Machine-learning estimates for real and hypothetical materials (not calculations)

ZnScAlSe4 in I-4, neutral Zn vacancy, Zn-rich by ML-r²SCAN+rVV10 => defect formation enthalpy ΔHf 3.63 eV
largely disordered Zr3Pt on amorphous ZrO2 by ML-r²SCAN (remark: a learned potential made the glass; this method failed a lab check) => metal gate effective work function 3.62 eV